Estimated by a model fitted to DFT

{"compound": "corundum (Al2O3)", "system": "Cl substitutional on O paired with interstitial Mn", "method": "ML-predicted HSE06", "pair binding energy for Fermi level in the middle of the gap (energy cost of separating the pair) [eV]": -0.24}
{"compound": "alpha-quartz SiO2", "system": "F substitutional on O paired with a S substitutional on O", "method": "estimated HSE06", "remark": "shallow levels aren't counted", "ε(2+/+) − Ev [eV]": 0.49}
{"compound": "wurtzite GaN", "system": "Hf substitutional on Ga paired with a Lu substitutional on Ga", "method": "ML-HSE06", "pair binding energy for neutral pair from neutral constituents (energy cost of separating the pair) [eV]": 0.07}
{"compound": "bixbyite In2O3", "space_group": "Ia-3", "system": "vacancy-mediated Ta diffusion on the In sublattice, -3 charge state", "method": "estimated r2SCAN", "migration barrier [eV]": 2.92}
{"compound": "MgO", "space_group": "Fm-3m", "system": "interstitial Li paired with the O self-interstitial", "method": "ML-HSE06", "pair binding energy for Li_i^{+} + O_i^{2-} → (Li_i-O_i)^{-} (energy cost of separating the pair) [eV]": 1.39}
{"compound": "zinc-blende ZnTe", "space_group": "F-43m", "system": "interstitial Pt (Pt_i) diffusion, +2 charge state", "method": "ML-estimated r2SCAN", "migration barrier [eV]": 0.74}
{"compound": "4H-SiC", "space_group": "P63mc", "system": "vacancy-mediated N diffusion on the Si sublattice, neutral", "method": "estimated r2SCAN", "migration barrier [eV]": 6.45}
{"compound": "zinc-blende GaAs", "space_group": "F-43m", "system": "C substitutional on As paired with an In substitutional on Ga", "method": "surrogate HSE06", "pair binding energy for neutral pair from neutral constituents (energy cost of separating the pair) [eV]": 0.07}